All values below are estimates from a machine-learned model of what the named method would give, not calculations or measurements. Some random noise has been added.

Going by ML-predicted hybrid DFT (HSE06), the binding energy of the complex (neutral pair from neutral constituents, positive = bound) for the Sb_O–Al_In center in bixbyite In₂O₃ should be about -0.12 eV.
Here the segregation energy (minimum dopant energy over interface sites minus its energy within the semiconductor) for one C atom in place of a host Si atom at the junction of IrSi and SiGe(001) (remark: an idealized interface) is given by ML-predicted DFT (r2SCAN) as about 0.1 eV.
The ML-predicted DFT (r2SCAN) value of the relaxed separation work (lower of the values for leaving the impurity on the film or on the substrate) for the interface between Nb(110) and rock salt-type NaCl(110) containing H impurities at 5.3e14 cm⁻² (remark: not checked against measurements) is 0.3 J m-2.
When N at an interstitial site held at the vacancy-dopant cluster SiV in diamond-cubic Ge (Fd-3m) is treated with ML-predicted hybrid DFT (HSE06), the attachment energy (one extra neutral interstitial joining a neutral cluster, positive if bound) is 3.5 eV.
In ML-predicted hybrid DFT (HSE06), the interstitial trapping energy associated with the Ru_i defect bound to a vacancy decorated with four Bi on adjacent substitutional sites in diamond cubic Si (Fd-3m) (remark: all defects neutral) is 0.4 eV.
Method: ML-predicted hybrid DFT (HSE06); property: binding energy E<sub>b</sub> for neutral defects (energy cost of separating the pair); structure: the Ru<sub>Be</sub>–As<sub>O</sub> complex in wurtzite BeO (No. 186); value: 6.62 eV.
If ML-predicted r2SCAN+rVV10 is used for W(110) on δ-MoN-type MoN(10-11) with 9.3 atoms of F per square nanometre between them (remark: this method has passed no lab check, and failed one on pairs that react), the resulting relaxed separation energy per unit area is 1.61 J m-2.
The ML-predicted DFT (r2SCAN) prediction for the interface segregation energy of substitutional Sb at the buried interface of CaO-covered Si(001) (remark: an idealized interface; a learned potential made the glass) is -0.51 eV.
Question: For the NiGe/Si(001) heterointerface hosting Zn at an interstitial site (remark: an idealized interface), what is the segregation energy (negative when the best interface site is more stable than a site inside the semiconductor) in ML-predicted DFT (r2SCAN)? Answer: -2.16 eV.
Within ML-predicted hybrid DFT (HSE06), the association energy (energy cost of separating the pair) for neutral pair from neutral constituents for a substitutional zinc dopant neighboring a hafnium interstitial in Si-I comes to 2.3 eV.
ML-predicted hybrid DFT (HSE06) predicts the binding energy Eb (neutral pair from neutral constituents, positive = bound) for the Cl_i–Nb_i center in cubic C (Fd-3m, cubic) to be about 6.0 eV.
